Wherever a method is named below, the value is a machine-learned estimate of what it would give, not a calculation or measurement. Some random noise has been added.

The interface segregation energy that ML-DFT-r2SCAN assigns to an interface between NbS and Si (100) containing the B_i defect (remark: an idealized interface) is -3.1 eV.
The dopant segregation energy (best interface site relative to the semiconductor interior, negative if the interface is preferred) that ML-DFT-r2SCAN assigns to the Zn_Si substitutional defect at the interface that Si (111) forms with Mo₃Si (remark: an idealized interface) is about -1.6 eV.
The ML-DFT-r2SCAN result for the bulk-to-interface segregation energy of an interstitial hydrogen atom placed at the Zn-on-Si (111) interface (remark: an idealized interface) is -1.2 eV.
At the ML-DFT-r2SCAN level, the segregation energy (best interface site versus semiconductor bulk, negative values favour pile-up) for tellurium at a site normally held by Si at the buried interface of Yb-covered Si (100) (remark: an idealized interface) is -2.83 eV.
System: substitutional germanium on the Si site where Sc₀.₉Al₀.₁O₁.₅ meets Si (100) (remark: an idealized interface; a learned potential made the glass); functional: ML-DFT-r2SCAN; segregation energy per dopant atom: about -0.1 eV.
Estimated segregation energy (dopant energy at the best interface site minus that inside the semiconductor) for ruthenium at an interstitial site at the interface between Nb₀.₉Ti₀.₁O₂.₄₅ and SiGe (100) (remark: an idealized interface; a learned potential made the glass) (ML-DFT-r2SCAN): 0.9 eV.
For the C_Si substitutional defect located at the Si (110)/Ni₂Ge (Co2Si type) boundary (remark: an idealized interface), we find the ML-DFT-r2SCAN best-site segregation energy to be -0.40 eV.
The entry for a single nitrogen interstitial at the boundary between Ge (110) and a film of Nb₃Ge (remark: an idealized interface) records the ML-DFT-r2SCAN energy of segregation (dopant at the optimal interface site minus dopant in the semiconductor) as -3.1 eV.
Property: interface segregation energy (lowest-energy interface site minus semiconductor bulk site); system: interstitial silver at the boundary between Si (110) and a film of Er₃Si₅ (remark: an idealized interface); ML-DFT-r2SCAN value: -2.94 eV.
The ML-DFT-r2SCAN number for the dopant segregation energy (best interface site relative to the semiconductor interior, negative if the interface is preferred) of nitrogen substituting for Si at the buried interface of V₃Ir-covered Si (100) (remark: an idealized interface) is -2.1 eV.
The ML-DFT-r2SCAN number for the segregation energy (dopant energy at the best interface site minus that inside the semiconductor) of nitrogen at an interstitial site sitting between the Ca film and the SiGe (100) surface (remark: an idealized interface) is -3.7 eV.
ML-DFT-r2SCAN puts the bulk-to-interface segregation energy for an interface between EuSi₂ and Si (100) containing the Zr_i defect (remark: an idealized interface) at about -2.59 eV.
Checked the ML-DFT-r2SCAN segregation energy (minimum dopant energy over interface sites minus its energy within the semiconductor) for an interstitial scandium atom placed at the Cd (hcp)-on-Si (110) interface (remark: an idealized interface) and got -2.11 eV.
Applied to a single molybdenum interstitial at the interface between Sr₅Ge₃ (relaxed from COD 8101451) and SiGe (100) (remark: an idealized interface), ML-DFT-r2SCAN gives the minimum segregation energy (interface minus semiconductor interior, at the most favourable site) as -0.84 eV.
